Formula  Space group  Functional  Remark  Result
MnNbTc4O12  P4/nmm  ML-r2SCAN  -  E_f -1.92 eV/atom
melt-quenched amorphous Se0.63S0.21As0.11Si0.05  -  ML-r2SCAN+rVV10  a learned potential made the glass  E-modulus 11.6 GPa